Properties predicted by machine learning for possibly hypothetical materials (not first-principles results)

## 1L GeS supported on Ir(110)
ML-r²SCAN+rVV10 with HSE06 band edges results
remark: this method failed a lab check
electron barrier: 0.91 eV

## tetragonal MgAs2 [#98], O_As center
ML-r²SCAN with HSE06 band edges results
remark: further charges may be stable
transition level above valence band (+1/0): 0.46 eV

## monoclinic ordered Mg0.375Zn0.125Hg0.5Se [#6]
ML-r2SCAN results
hole mass: 0.82 m_e

## Pd2Ge/diamond(001) interface
ML-r2SCAN results
interface energy: 4.74 J/m²

## monoclinic InMnFeF7 [#11]
ML-HSE06 results
estimated band gap: 2.95 eV

## monoclinic Ni2Sc2O5 [#14]
ML-r²SCAN+U results
mean electron effective mass: 5.3 m_e

## tetragonal GeS2 [#137], Sb_Ge center
ML-r²SCAN+rVV10 with HSE06 band edges results
remark: further charges may be stable
transition level above valence band (0/-1): 1.35 eV

## amorphous Si51Al25Ta24 oxide
ML-r2SCAN results
remark: a learned potential made the glass
formation energy: -2.95 eV/atom

## rhombohedral BaGa(BO3)(TeO3) [#146]
ML-r2SCAN results
formation energy: -2.18 eV/atom

## MgNb2O(P4O13)(P2O7) [C2/m], (100) surface
ML-r2SCAN results
ionization energy: 8.55 eV

## β-Al0.75In0.5Ga0.75O3/β-AlGaO3 heterostructure, strained to β-Al0.25Ga1.75O3 (010)
an ML model of a dielectric-dependent hybrid + SOC results
remark: this method failed a lab check
electron barrier from the first layer into the second: 1.19 eV

## titanite-type CaAlSiO4F, V_F center
ML-DD-RSH-CAM results
remark: further charges may be stable
transition level above valence band (0/-1): 6.68 eV

## triclinic ordered SrHf0.5Zr0.5O3 [#2]
ML-r2SCAN results
electronic permittivity by r2SCAN: 4.18

## triclinic SrMgTiGeO6 [#2]
ML-r2SCAN results
remark: without LO-TO splitting
highest zone-center phonon frequency: 840 cm-1

## largely disordered IrRu on amorphous HfO2 with 4.5 O/nm² between them
ML-r2SCAN results
remark: a learned potential made the glass
unrelaxed work of separation: 1.93 J/m²

## Ca2V3Hg4AsP2O21 [P2/m]
ML-r²SCAN+U results
formation energy: -2.03 eV/atom